Within ML-r2SCAN+rVV10, the (40-1) surface of K3Sc2RhO6 (C2/m) is found to have an ionisation energy of 2.80 eV.
Mn2CoB2(110) surface (#127) was studied in ML-BEEF-vdW, on RPBE's structures, where its E_ads(Cl) from BEEF-vdW equals -1.40 eV.